ML-r2SCAN with HSE06 band edges predicts that beryllium incorporated on the magnesium sublattice (BeMg) in TaMgLaSrO₆ (space group Pc) (in the growth that favours it most) (remark: further charges may be stable) has a formation energy with the Fermi level at midgap of 0.98 eV.
an ML model of the study of a defect (r2SCAN, against HSE06's band edges, with one trapped carrier's self-interaction removed) gives Gd on Mg's site in Mg2Si2As3P (space group C2) (remark: further charges may be stable) a defect formation energy at mid-gap under the most favorable growth conditions of 1.59 eV.
ML-r2SCAN with HSE06 band edges predicts that silver incorporated on the zinc sublattice (AgZn) in Sc₂ZnO₄ (space group P4₂/mbc) (in the growth that favours it most) (remark: further charges may be stable) has a formation energy with the Fermi level at midgap of 1.35 eV.
ML-r2SCAN+rVV10 with HSE06 band edges gives In on Li's site in K2LiInSb2 (space group Cmce) (in the growth that favours it most) (remark: further charges may be stable) a formation energy with the Fermi level at midgap of 0.74 eV.
ML-r2SCAN+rVV10 with HSE06 band edges gives oxygen incorporated on the sulfur sublattice (OS) in Bi₂S₃ (bismuth trisulfide) (space group P6₃mc) (in the growth that favours it most) (remark: further charges may be stable) a formation energy with the Fermi level at midgap of 0.60 eV.
ML-r2SCAN with HSE06 band edges gives lithium incorporated on the zinc sublattice (LiZn) in ZnS (zinc(II) sulfide) (space group P3m1) (in the growth that favours it most) (remark: further charges may be stable) a formation energy with the Fermi level at midgap of -0.23 eV.
ML-r2SCAN with HSE06 band edges gives a gallium antisite on the gadolinium site (GaGd) in GaMgGdO₄ (space group Pnma) (in the growth that favours it most) (remark: further charges may be stable) a formation energy with the Fermi level at midgap of 1.30 eV.
ML-r2SCAN with HSE06 band edges predicts that interstitial O in NiVTcO7 (space group P-3) (in the growth that favours it most) (remark: further charges may be stable) has a formation energy with the Fermi level at midgap of 2.55 eV.
ML-r2SCAN with HSE06 band edges gives strontium incorporated on the oxygen sublattice (SrO) in Mn₃La₄O₁₂ (space group P1) (in the growth that favours it most) (remark: further charges may be stable) a formation energy with the Fermi level at midgap of 4.54 eV.
ML-r2SCAN with HSE06 band edges gives lanthanum incorporated on the strontium sublattice (LaSr) in Al₄Rh₂Sr₆O₁₅ (space group C2) (in the growth that favours it most) (remark: further charges may be stable) a formation energy with the Fermi level at midgap of 0.66 eV.
an ML model of the study of a defect (r2SCAN, against HSE06's band edges, with one trapped carrier's self-interaction removed) gives hydrogen in an interstitial position (Hᵢ) in Bi₂La₄Sr₃O₁₂ (space group Cm) (remark: further charges may be stable) a defect formation energy at mid-gap under the most favorable growth conditions of 0.54 eV.
ML-r2SCAN with HSE06 band edges gives hydrogen in an interstitial position (Hᵢ) in Mo₄BiCs₅O₁₆ (space group C2/c) (in the growth that favours it most) (remark: further charges may be stable) a formation energy with the Fermi level at midgap of 0.34 eV.
ML-r2SCAN with HSE06 band edges predicts that hydrogen in an interstitial position (Hᵢ) in RuNbSb (space group F4̄3m) (in the growth that favours it most) (remark: further charges may be stable) has a formation energy with the Fermi level at midgap of 1.17 eV.
ML-r2SCAN+rVV10 with HSE06 band edges predicts that a vacant selenium site (VSe) in GaSbSe (space group Cm) (in the growth that favours it most) (remark: further charges may be stable) has a formation energy with the Fermi level at midgap of 1.51 eV.
ML-r2SCAN with HSE06 band edges predicts that silicon incorporated on the antimony sublattice (SiSb) in IrSb₂ (space group P2₁/c) (in the growth that favours it most) (remark: further charges may be stable) has a formation energy with the Fermi level at midgap of 0.49 eV.
ML-r2SCAN with HSE06 band edges predicts that the boron self-interstitial (Bᵢ) in CaB₂Se₄ (space group Fddd) (in the growth that favours it most) (remark: further charges may be stable) has a formation energy with the Fermi level at midgap of 3.29 eV.
ML-r2SCAN+rVV10 with HSE06 band edges gives lithium incorporated on the cadmium sublattice (LiCd) in AuGeCdSiTe₄ (space group I4̄) (in the growth that favours it most) (remark: further charges may be stable) a formation energy with the Fermi level at midgap of -0.08 eV.
ML-r2SCAN+rVV10 with HSE06 band edges gives terbium incorporated on the strontium sublattice (TbSr) in CaSr₂P₂ (space group Ibam) (in the growth that favours it most) (remark: further charges may be stable) a formation energy with the Fermi level at midgap of 0.57 eV.
ML-r2SCAN+rVV10 with HSE06 band edges gives a vacant tellurium site (VTe) in AlCd₂AgTe₄ (space group I4̄2m) (in the growth that favours it most) (remark: further charges may be stable) a formation energy with the Fermi level at midgap of 2.36 eV.
ML-r2SCAN with HSE06 band edges gives lithium incorporated on the beryllium sublattice (LiBe) in Be₂Si₂As₃P (space group C2) (in the growth that favours it most) (remark: further charges may be stable) a formation energy with the Fermi level at midgap of 0.85 eV.
an ML model of the study of a defect (r2SCAN, against HSE06's band edges) gives Zn on C's site in C (space group Fd-3m) (remark: further charges may be stable) a defect formation energy at mid-gap under the most favorable growth conditions of 8.25 eV.
ML-r2SCAN with HSE06 band edges predicts that terbium incorporated on the yttrium sublattice (TbY) in Y₂Te₃O₁₂ (space group Pbcn) (in the growth that favours it most) (remark: further charges may be stable) has a formation energy with the Fermi level at midgap of 0.20 eV.
ML-r2SCAN+rVV10 with HSE06 band edges gives a tin antisite on the strontium site (SnSr) in Sn₂Sr₅As₆ (space group Pbam) (in the growth that favours it most) (remark: further charges may be stable) a formation energy with the Fermi level at midgap of 0.84 eV.
ML-r2SCAN with HSE06 band edges predicts that the sulfur self-interstitial (Sᵢ) in SnZnS₃ (space group R3c) (in the growth that favours it most) (remark: further charges may be stable) has a formation energy with the Fermi level at midgap of 1.55 eV.